Machine-learning estimates, not calculations

ScAuSn(110) (F-43m) with a K2Pt(111) (Fm-3m) overlayer
functional: ML-r2SCAN+rVV10
W_sep: 1.32 J/m^2

P-3m1 Sb2Te(0001) on C2/m Ga4GeO8(20-1)
functional: ML-r2SCAN+rVV10
remark: this method failed a lab check: work of separation
W_sep: 0.39 J/m^2

LaPb3(100) (Pm-3m) with a CoPt(001) (P4/mmm) overlayer
functional: ML-r2SCAN+rVV10
W_sep: 2.88 J/m^2

film of Mg(0001) on B-terminated YB2(0001)
functional: ML-r2SCAN+rVV10
remark: this method has passed no lab check, and failed one on pairs that react
W_sep: 4.22 J/m^2

P6/mmm YSi2(10-10) on P63/mmc Cd(10-11)
functional: ML-r2SCAN+rVV10
W_sep: 1.39 J/m^2

V5Si3(100) (I4/mcm) with a Pd(111) (Fm-3m) overlayer
functional: ML-r2SCAN+rVV10
W_sep: 4.91 J/m^2